Learned estimates of DFT results for known or invented materials.

* Ir (001) coating on MgB-ended aluminium diboride-structured MgB2 (10−14): ML-r²SCAN+rVV10 (remark: this method failed a lab check) reversible work per unit area to separate the interface into two free surfaces 4.37 J/m²
* Ni (001) coating on TiSi2 (111) (C49 type): ML-r²SCAN+rVV10 (remark: this method failed a lab check) reversible work per unit area to separate the interface into two free surfaces 4.26 J/m²
* Ca7Mg4Sb4Te5 in P-3m1, (11-20) surface: ML-r²SCAN+rVV10 surface energy per unit area 0.75 J/m²
* ScIn3 on a GaAs (110) substrate: ML-r2SCAN specific interface energy γ_i 0.36 J/m²
* HfFeMn2TiGeC3 in P4mm, No. 99: ML-r2SCAN rigidity modulus 109 GPa
* RhInBa3O6 in R-3c, No. 167: ML-r2SCAN (remark: without LO-TO splitting) maximum zone-center phonon frequency (no LO-TO splitting) 553 cm-1
* Ba2MgBiSb in Cmc21, Cs on Ba's site: ML-HSE06 (remark: further charges may be stable) acceptor level (−1/0) above E_v 0.02 eV
* TiFe3La4O10 in Pmm2, No. 25: ML-HSE06 predicted band gap E_g 1.40 eV
* Cu3AlS2F3 in Immm, No. 71: ML-r2SCAN predicted band gap E_g 0.00 eV
* Sn6HfLi3N11(10-11) in R-3, No. 148: ML-r2SCAN VBM depth below vacuum 4.71 eV
* crystalline Ta3HfC4 on amorphous HfO2 with 7 O/nm² between them: ML-r2SCAN (remark: a learned potential made the glass) unrelaxed work of separation 2.61 J/m²
* Ga4Ir4SnCa(001) in P4/mmm, No. 123: an ML model of the study of adsorption in HSE06+D4 (starting from r²SCAN's structures) ΔE_ads(CH3) at the HSE06-D4 level 0.54 eV
* ZnCu4(01-12) in R32, No. 155: ML-r2SCAN surface energy per unit area 1.55 J/m²
* VSb2 on a diamond (111) substrate: ML-r²SCAN with HSE06 band edges (remark: this method failed a lab check) E_c − E_F at the interface 3.94 eV
* a-Si43C19N38 (at.%, mass density 2.087 g cm⁻³): ML-r²SCAN+rVV10 (remark: a learned potential made the glass) energy of formation -0.42 eV/atom
* ordered ZnGa2Se2.4S1.6 in I-4, No. 82: ML-r²SCAN+rVV10 rigidity modulus 29.3 GPa
* SrxPb1−xHfO3 (x = 0.5)–PbGeO3 heterointerface, strained to SrSnO3 (001): an ML model of a dielectric-dependent hybrid with spin–orbit coupling (remark: this method failed a lab check) valence band offset ΔE_v (positive if lower in PbGeO3) 0.05 eV
* a-Ga53Ge34As13: ML-r²SCAN with HSE06's shift (remark: a learned potential made the glass; this method failed a lab check) predicted Tauc gap 0.69 eV
* Mg15ZnS16 in Cmm2: ML-r²SCAN, averaged at 300 K, over all directions ⟨m_h*⟩ 2.04 m₀
* InAs0.5625P0.4375/AlSb on InP(110): ML-HSE06 with spin–orbit coupling (remark: this method failed a lab check) conduction band offset ΔE_c (positive if lower in InAs0.5625P0.4375) 0.66 eV
* Pb (111) coating on spinel-structured MgGa2O4 (001): ML-r²SCAN+rVV10 with HSE06 band edges E_c − E_F at the interface 1.31 eV
* a-(Al2O3)0.75(Ta2O5)0.14(Y2O3)0.11: ML-HSE06 (remark: a learned potential made the glass) predicted electronic gap counting tail states 5.19 eV
* MoCu2O6 in C2/m, No. 12, copper antisite on the molybdenum site (Cu_Mo): ML-HSE06 (remark: further charges may be stable) donor level (0/+1) above E_v 0.46 eV
* Mo2C (010)/CaGa4O7 (100) interface: ML-r²SCAN+rVV10 with HSE06 band edges (remark: this method failed a lab check) E_c − E_F at the interface 0.80 eV
* YPt2Ni in P63/mmc, (11-23) surface: ML-r2SCAN surface energy per unit area 1.75 J/m²
* Fm-3m Li2O(111) on P63/mmc LiO(10-12): ML-r²SCAN+rVV10 with HSE06 band edges valence band offset ΔE_v (positive if lower in LiO) 0.56 eV
* InxGa1−xP (x = 0.375)–AlxGa1−xP (x = 0.8125) heterointerface, strained to GaAs0.4375P0.5625 (001): ML-HSE06 with spin–orbit coupling (remark: this method failed a lab check) valence band offset ΔE_v (positive if lower in Al0.8125Ga0.1875P) 0.51 eV
* CaGa2SiN4 in I-42m, (110) surface: ML-r2SCAN surface energy per unit area 1.56 J/m²
* Sc4SbAs2Se in C2/m, No. 12: ML-PBEsol with spin–orbit coupling resistivity ρ at 300 K 21.2 μΩ-cm
* P-3m1 La2O3(0001) on I23 Bi12GeO20(100): ML-r²SCAN+rVV10 with HSE06 band edges valence band offset ΔE_v (positive if lower in Bi12GeO20) -0.10 eV
* C15H10AgN5O4 in P2_1, No. 4: ML-r²SCAN+rVV10 predicted band gap E_g 2.26 eV
* a-(GeO2)0.788(Ta2O5)0.212: ML-r2SCAN (remark: a learned potential made the glass) ΔE_f -2.42 eV/atom